Formula & Space group & System & Functional & Remark & Transition level above valence band (+1/0) [eV] \\
\hline
ReCs$_2$OCl$_5$ & #107 & Br at the O position (BrO) & ML-r²SCAN with HSE06 band edges & further charges may be stable & 1.20 \\